Approximate values from a learned model for known or invented materials

compound, space group, case, functional, defect formation energy E_form of a closely spaced antisite pair [eV]
Sc2TePd6, Pbam, "Te–Sc exchange defect, charge: 0", ML-r2SCAN, 1.45